Task: estimate the ML-r2SCAN+rVV10 with HSE06 band edges result for Au (111) on a CaF<sub>2</sub> (111) (fluorite type) substrate.
Answer: Schottky barrier Φ<sub>n</sub> 4.8 eV

Task: estimate the ML-r2SCAN with HSE06 band edges result for the Nb<sub>3</sub>Ge/InAlAs<sub>2</sub> (001) interface (remark: this method failed a lab check).
Answer: Schottky barrier Φ<sub>n</sub> 0.6 eV